A fitted model's guesses for possibly hypothetical materials (not first-principles results)

ML-r2SCAN run on Sc2TeS in P63/mmc, (10-10) surface finished: workfunction = 3.47 eV
ML-r2SCAN run on monoclinic Rb5Ge2O6 in C2/c finished: elastic shear modulus = 15.0 GPa
ML-r²SCAN with HSE06 band edges run on rhombohedral Sr6CaHf(BO3)6 in R-3, substitutional Rh on the Ca site (RhCa), under the most favorable growth conditions for the defect (remark: further charges may be stable) finished: formation energy for EF in the middle of the band gap = 0.91 eV
ML-r2SCAN run on W host with Mn solute at T = 550 K finished: grain-boundary segregation free energy ΔG_seg = -0.66 eV